Within ML-r2SCAN+rVV10, amorphous zinc boron silicon oxynitride (B/(Zn+B+Si) = 0.27, Si/(Zn+B+Si) = 0.26, N/(N+O) = 0.16) (remark: a learned potential made the glass) is found to have a mass density (ρ) of 3.7 g/cm3. Within ML-r2SCAN with HSE06's shift, a-Ge0.48S0.43Se0.09 (remark: a learned potential made the glass; this method failed a lab check) is found to have a predicted optical band gap E_g from the Tauc plot of 1.0 eV. Pd2YSr3O9 (space group No. 194) was studied in ML-r2SCAN meta-GGA, where its ΔE_f equals -2.2 eV atom⁻¹. Within ML-r2SCAN+rVV10, the HfN (100)–ML h-BN interface is found to have a work of adhesion W_adh for rigid separation of 0.5 J m-2. Within ML-HSE06 hybrid DFT, As on Na's site in Na3Cu3As2 (space group R-3m) (remark: further charges may be stable) is found to have a (1+/0) charge transition level above the VBM of 0.3 eV. Within ML-r2SCAN meta-GGA, the interface between Tl and ZnSe (001) is found to have an interfacial energy per unit area (γ_int) of 0.2 J m-2. InCa11Sb9 (space group No. 45) was studied in ML-r2SCAN+rVV10, where its predicted VBM–CBM gap equals 1.0 eV. A (010)-oriented surface of CaCo2P2O8 (space group No. 2) (from the bulk band edges) was studied in ML-r2SCAN+U, where its ionization potential equals 6.9 eV. a-Sr0.51B0.36Hf0.13O1.31 was studied in ML-r2SCAN+rVV10 (remark: a learned potential made the glass), where its mass density (ρ) equals 4.6 g/cm3. A (010)-oriented surface of FePaSi2 (space group No. 62) was studied in ML-r2SCAN+rVV10, where its vacuum work function equals 4.0 eV. The (121) surface of UAl4 (space group Imma) was studied in ML-r2SCAN meta-GGA, where its surface energy γ equals 1.3 J m-2. Within ML-r2SCAN meta-GGA, the interface between Ni2In3 and Ge (100) is found to have an interfacial energy per unit area (γ_int) of 0.8 J m-2.